formula, space group, system, theory, ionization potential (IP) [eV]
Sr3BiAlO6, P21/c, (010) surface, ML-r²SCAN, 3.43
Ca2SeS4 (012) surface, Pnma, -, ML-r²SCAN, 5.38
Tl2GeTe3 (010) surface, Pnma, -, ML-r²SCAN, 4.40
NaHf2N3, P-3m1, (0001) surface, ML-PBEsol, 1.41